Estimates for ideal, clean interfaces

Q: What does ML-estimated r2SCAN+rVV10 give for P4/mmm TiAl(110) on P-43m Cu3NbSe4(100) (remark: this method failed a lab check: work of separation)?
A: The work of separation is 1.54 J/m².

Q: What does ML-estimated r2SCAN+rVV10 give for Sb2S3 (100) (Pnma) with a Rb2Se (110) (Fm-3m) overlayer?
A: The work of separation is 0.49 J/m².